# Predictions of a model fitted to DFT

Pd6Si2B in P-62m | ML-r2SCAN | modulus of rigidity: 54 GPa
La2CuAlSe5 in Cmc21 | ML-r2SCAN | modulus of rigidity: 31.7 GPa
Si20H22Br2NiO10S2 in P-1 | ML-r2SCAN+rVV10 | modulus of rigidity: 6.8 GPa
Ni2As2IrRh in P1 | ML-r2SCAN | modulus of rigidity: 59 GPa
Al7TcNi35Ge8 in R3m | ML-PBEsol | modulus of rigidity: 82 GPa
Sc24Si7IrS16 in P2/m | ML-r2SCAN | modulus of rigidity: 61 GPa
CsGa2P5O16 in Pc | ML-r2SCAN | modulus of rigidity: 40.8 GPa
KAuBr3F9 in P-1 | ML-r2SCAN+rVV10 | modulus of rigidity: 7.2 GPa